Estimates, from a fitted model

For each compound: ML-estimated tensile modulus [GPa]; ML-estimated bulk modulus B [GPa]; ML-estimated thermal conductivity [W m⁻¹ K⁻¹]; ML-estimated α_L [ppm/°C]
copper(I) antimonide: 98 101 39 19.5
Cr$_{23}$B$_{6}$: 391 225 13 8.8
InHg$_{2}$AgSe$_{4}$: 38.7 47.7 0.9 4.0
InO$_{3}$: 120 109 5.8 14.3
VBaCsO4: 49.1 41.4 1.4 19.9
Sr2YNbS6: 81 67 1.1 13.0
NiLiP: 115 94 17 16.0
Au$_{5}$In: 67 132 70 18.1
Ta0.54Fe0.3Si0.008Al0.152: 257 221 7.3 8.1
Zr0.4Sn0.6: 144 98 11 11.9
TiOs$_{0.9506}$Re$_{0.0194}$O$_{0.23}$: 323 277 14 6.5
Mg2.98Y0.02Sb2: 40.2 38.6 1.6 22.3
Ti0.35Ce0.65C: 155 120 9 8.2
Ca3Ga3N5: 170 119 5.8 9.2
Sr4Dy5Mg5Al12Ge6: 109 63 6.9 13.6
Hf$_{3}$Ge$_{2}$Si$_{3}$N$_{2}$: 265 163 21 8.0